Machine-learning estimates, not calculations

| compound | theory | remark | separation work [J m-2] |
|---|---|---|---|
| Fd-3m Ge(100) on I41/a SrMoO4(101) | surrogate r²SCAN+rVV10 | - | 0.39 |
| film of PrBr3(10-11) (P63/m) on LaOCl(001) (P4/nmm) | surrogate r²SCAN+rVV10 | - | 0.35 |
| film of Cu2ZnSnS4(100) (I-4) on Bi2SiO5(100) (Cmc21) | surrogate r²SCAN+rVV10 | - | 1.09 |
| film of TiGe2(111) (Fddd) on TaON(111) (P21/c) | surrogate r²SCAN+rVV10 | this method failed a lab check: work of separation | 1.02 |